Properties predicted by machine learning for real and hypothetical materials (not simulated directly):

When Ni2B on GaN(10-10) is calculated with ML-r2SCAN with HSE06 band edges (remark: this method failed a lab check), the barrier height ΦBn is 0.92 eV.